crystal; theory; remark; result
4H SiC(10-10) on Pm-3m CsHgF3(100), fit 3; ML-r²SCAN+rVV10 with HSE06 band edges; -; hole barrier from SiC into CsHgF₃ 0.91 eV
P4/nmm TmOI(001) on P21/m ZrS3(001), fit 2; ML-r²SCAN+rVV10 with HSE06 band edges; 4f levels left out; hole barrier from TmOI into ZrS₃ 0.06 eV
Pm-3m Ca3SnO(100) on Fd-3m Si(110); ML-r²SCAN+rVV10 with HSE06 band edges; -; hole barrier from Ca₃SnO into Si 1.03 eV
cubic RbH(100) on a tetragonal GeO₂(110) substrate, fit 2; ML-r²SCAN+rVV10 with HSE06 band edges; -; hole barrier from RbH into GeO₂ 3.56 eV
rhombohedral Ge₄As₂Te₇(0001) on a tetragonal CuAlS₂(101) substrate; ML-r²SCAN+rVV10 with HSE06 band edges; -; hole barrier from Ge₄As₂Te₇ into CuAlS₂ 1.07 eV
orthorhombic ZnGeN₂(010) on a cubic SiGe(110) substrate; ML-r²SCAN+rVV10 with HSE06 band edges; -; hole barrier from ZnGeN₂ into SiGe -2.05 eV
orthorhombic ZnSiN₂(100) on an orthorhombic CoAsS(120) substrate; ML-r²SCAN+rVV10 with HSE06 band edges; -; hole barrier from ZnSiN₂ into CoAsS -1.16 eV
tetragonal CuAlS₂(101) on an orthorhombic SrCaGe(001) substrate, fit 2; ML-r²SCAN+rVV10 with HSE06 band edges; -; hole barrier from CuAlS₂ into SrCaGe -1.89 eV
cubic SrSe(100) on a rock-salt KF(100) substrate; ML-r²SCAN+rVV10 with HSE06 band edges; -; hole barrier from SrSe into KF 4.76 eV
tetragonal BaCu₂O₂(101) on a cubic GaAs(110) substrate; ML-r²SCAN+rVV10 with HSE06 band edges; -; hole barrier from BaCu₂O₂ into GaAs 0.11 eV
γ-Bi₂MoO₆(100) on a tetragonal BaMoO₄(001) substrate; ML-r²SCAN+rVV10 with HSE06 band edges; -; hole barrier from Bi₂MoO₆ into BaMoO₄ 1.02 eV
F-43m ZnSe(100) on Immm Rb2PtO2(011); ML-r²SCAN+rVV10 with HSE06 band edges; -; hole barrier from ZnSe into Rb₂PtO₂ -0.81 eV
tetragonal Sr₄P₂O(110) on a trigonal SiO₂(10-10) substrate; ML-r²SCAN+rVV10 with HSE06 band edges; -; hole barrier from Sr₄P₂O into SiO₂ 4.58 eV
hexagonal MoSe₂(0001) on a cubic SrF₂(111) substrate; ML-r²SCAN+rVV10 with HSE06 band edges; -; hole barrier from MoSe₂ into SrF₂ 4.13 eV
α-SeO₂(100) on a tetragonal LuPO₄(100) substrate; ML-r²SCAN+rVV10 with HSE06 band edges; -; hole barrier from SeO₂ into LuPO₄ -0.92 eV
Ruddlesden-Popper Ba₂ZrS₄(110) on an orthorhombic Sr₃GeO(010) substrate; ML-r²SCAN+rVV10 with HSE06 band edges; -; hole barrier from Ba₂ZrS₄ into Sr₃GeO -2.08 eV
cubic Ge(110) on a tetragonal BaHI(001) substrate; ML-r²SCAN+rVV10 with HSE06 band edges; -; hole barrier from Ge into BaHI 1.62 eV
tetragonal Zr₃GeO₈(001) on a monoclinic BiVO₄(11-1) substrate, fit 3; ML-r²SCAN+rVV10 with HSE06 band edges; -; hole barrier from Zr₃GeO₈ into BiVO₄ -1.33 eV
Fm-3m ScN(100) on Pnma Sr3GeO(010); ML-r²SCAN+rVV10 with HSE06 band edges; -; hole barrier from ScN into Sr₃GeO -1.09 eV
P42/mnm TiO2(110) on Fm-3m BaS(100); ML-r²SCAN+rVV10 with HSE06 band edges; -; hole barrier from TiO₂ into BaS -2.14 eV
cubic BaO(100) on a TiO₂(100) (P4₂/mnm) substrate; ML-r²SCAN+rVV10 with HSE06 band edges; -; hole barrier from BaO into TiO₂ 2.41 eV
orthorhombic CsCuO(100) on a perovskite YCrO₃(110) substrate; ML-r²SCAN+rVV10 with HSE06 band edges; -; hole barrier from CsCuO into YCrO₃ 1.36 eV
orthorhombic Ca₂SnO₄(010) on a Ca₂PdO₃(001) (Immm) substrate; ML-r²SCAN+rVV10 with HSE06 band edges; -; hole barrier from Ca₂SnO₄ into Ca₂PdO₃ -1.56 eV
cubic AgSbF₆(110) on a cubic PbSe(110) substrate; ML-r²SCAN+rVV10 with HSE06 band edges; -; hole barrier from AgSbF₆ into PbSe -2.68 eV